Neural-network predictions for real and hypothetical materials

Compound & Theory & Density [g/cm³] \\
\hline
amorphous Si68Sc26La6 oxynitride with 23% N & an ML model of a learned potential & 3.1 \\
glassy Sb0.26Se0.74 & an ML model of a learned potential & 5.0 \\
glassy Si0.51Al0.31La0.14Sr0.04O1.735 & an ML model of a learned potential & 3.1 \\
amorphous Si66Sc25Al9 oxide & an ML model of a learned potential & 2.5 \\